| Crystal | Symmetry | Functional | Result |
|---|---|---|---|
| Cs₅FeTe₄ | P2₁/c, #14 | ML-r²SCAN+U+rVV10 | effective mass (holes) 6.2 m0 |
| InBMoO6 | P-1 | ML-r2SCAN meta-GGA | effective mass (holes) 4.2 m0 |
| Sr2SnO3N | Cmcm | ML-r2SCAN meta-GGA | effective mass (holes) 1.91 m0 |
| NaWSbO₆ | Pbcn, #60 | ML-r2SCAN meta-GGA | effective mass (holes) 5.8 m0 |
| CaMn₂O₄ | Pmmn, #59 | ML-r²SCAN+U | effective mass (holes) 3.8 m0 |
| CaN₂I₂ | C2/m, #12 | ML-r²SCAN+rVV10 | effective mass (holes) 2.31 m0 |
| KSrAlH₃F₃ | P2₁/m, #11 | ML-r2SCAN meta-GGA | effective mass (holes) 2.15 m0 |
| Sr2SeS | P4/mmm | ML-r²SCAN+rVV10 | effective mass (holes) 0.82 m0 |
| C₂H₃InO₅ | I4̄2d, #122 | ML-r²SCAN+rVV10 | effective mass (holes) 6.5 m0 |
| Ba₃Ga₂Se₆ | P6̄m2, #187 | ML-r²SCAN+rVV10 | effective mass (holes) 1.03 m0 |
| Zn₃Ga₄O₉ | R3m, #160 | an ML model of a calculation of effective masses (r²SCAN on HSE06's structure, without spin-orbit coupling) | average hole effective mass 3.5 m0 |
| Ga₇O₁₀ | R32, #155 | ML-r2SCAN meta-GGA | effective mass (holes) 11.5 m0 |
| Cs₂PoBr₂Cl₄ | I4/mmm, #139 | ML-r²SCAN+rVV10 | effective mass (holes) 1.72 m0 |
| Ag₂F₅ | C2/c, #15 | ML-r2SCAN meta-GGA | effective mass (holes) 1.58 m0 |
| C₉H₁₀Cl₂CuN₂ | P1̄, #2 | ML-r²SCAN+rVV10 | effective mass (holes) 15.9 m0 |
| ordered In₂CuSi₀.₅Ge₀.₅O₆ | P1, #1 | ML-r2SCAN meta-GGA | effective mass (holes) 8.7 m0 |
| Bi₂O₂(TeO₃) | P1, #1 | ML-r2SCAN meta-GGA | effective mass (holes) 2.29 m0 |
| KLiTiF₆ | P2₁/c, #14 | ML-r2SCAN meta-GGA | effective mass (holes) 28.6 m0 |
| CaMn2Mo3F18 | I41/a | ML-r²SCAN+U | effective mass (holes) 21.8 m0 |
| La3ScSe6 | Cmc21 | ML-r²SCAN+rVV10 | effective mass (holes) 1.32 m0 |
| BaCaLaBiO6 | P-1 | ML-r2SCAN meta-GGA | effective mass (holes) 3.9 m0 |
| FrBe₂InF₈ | C2/m, #12 | ML-r2SCAN meta-GGA | effective mass (holes) 13.4 m0 |
| Cu3Sc2(SO3)6 | P21/c | ML-r2SCAN meta-GGA | effective mass (holes) 14.5 m0 |
| Sn₁₂H₉ClN₂O | P1̄, #2 | ML-r²SCAN+rVV10 | effective mass (holes) 0.84 m0 |
| C15H16N2O | Cc | ML-r²SCAN+rVV10 | effective mass (holes) 10.1 m0 |
| ordered Rb₁.₅K₀.₅TlBr₃ | C2/m, #12 | ML-r²SCAN+rVV10 | effective mass (holes) 5.1 m0 |
| Ra₂HfSe₄ | I4/mmm, #139 | ML-r²SCAN+rVV10 | effective mass (holes) 0.93 m0 |
| Si(SO₃)₂ | P2₁/c, #14 | ML-r2SCAN meta-GGA | effective mass (holes) 5.3 m0 |
| Ba₃Na₂TiO₂F₁₀ | C2/c, #15 | ML-r2SCAN meta-GGA | effective mass (holes) 26.1 m0 |
| SrMgCoF6 | C2 | ML-r²SCAN+U | effective mass (holes) 37 m0 |
| C₁₀H₈Br₂Fe | P2₁, #4 | ML-r²SCAN+rVV10 | effective mass (holes) 26.0 m0 |
| BaCu₃Sn₄O₁₂ | Im3̄, #204 | ML-r²SCAN+U | effective mass (holes) 6.0 m0 |